Surrogate-model predictions

ML-r2SCAN+rVV10 predicts that Pm-3m SrMg(100) on Pm-3m ThTe(110) has a work of separation of 1.11 J/m².
ML-r2SCAN+rVV10 gives pyrite-type PdSb2 (110)/tetragonal AgInSe2 (101) (remark: this method failed a lab check: work of separation) a work of separation of 0.88 J/m².
ML-r2SCAN+rVV10 gives C15 PrPt2 (110)/monoclinic Bi2In4S9 (100) (remark: this method failed a lab check: work of separation) a work of separation of 1.45 J/m².
ML-r2SCAN+rVV10 predicts that Fm-3m Th(111) on R-3c Al2O3(0001) (remark: this method failed a lab check: work of separation) has a work of separation of 1.78 J/m².
ML-r2SCAN+rVV10 gives L12 VRh3 (111)/monoclinic Te2O5 (100) (remark: this method failed a lab check: work of separation) a work of separation of 2.94 J/m².
ML-r2SCAN+rVV10 predicts that orthorhombic TiGe2 (010)/tetragonal FePd (001) has a work of separation of 3.47 J/m².
ML-r2SCAN+rVV10 predicts that orthorhombic WTe2 (001)/hexagonal Nb2GaC (10-10) has a work of separation of 0.86 J/m².
ML-r2SCAN+rVV10 predicts that Pm-3n V3Si(100) on Fm-3m NaI(100) (remark: this method failed a lab check: work of separation) has a work of separation of 0.95 J/m².